- a-S46Sb24As15Si15: ML-DFT-HSE06 (remark: a learned potential made the glass) estimated Eg excluding tail states 2.19 eV
- Hf3Nb3Ge2 (hafnium niobium germanide) (Cmcm, #63), (0 1 0) slab: ML-r2SCAN+rVV10 work function 3.75 eV
- Sr2AuCo (P-1), Au and Sr on each other's sites, charge: 0: ML-DFT-r2SCAN formation energy of a close antisite pair 2.50 eV
- intermetallic SrAgAl2(1 1 1) surface (Cmcm, #63): ML-DFT-r2SCAN work function 3.38 eV
- La2O3(0001)/Pt(111) interface: ML-r2SCAN+rVV10 with HSE06 band edges n-type Schottky barrier 3.19 eV
- intermetallic Ag2Al3Sn4 (C2/m, #12): ML-DFT-r2SCAN estimated bandgap 0.00 eV
- Ca4SrFeSb2O12 (Fmm2): ML-r2SCAN+U bulk modulus B 136 GPa
- W3Re gate on a-SiO2: ML-DFT-r2SCAN (remark: a learned potential made the glass) W_sep (unrelaxed) 1.85 J/m²
- KBiTeO5 (C2/c): ML-DFT-r2SCAN r2SCAN-calculated ε_inf 4.09
- BaYMgNbO6 (P1, #1): ML-r2SCAN, with HSE06's ε∞ εs 24.6
- amorphous La2O3-doped ZnO (14.3 mol% La2O3): ML-r2SCAN+rVV10 (remark: a learned potential made the glass) elastic modulus (E) 80 GPa
- amorphous Ni54Hf24Si12La10 oxide: ML-r2SCAN+rVV10 (remark: a learned potential made the glass) elastic modulus (E) 106 GPa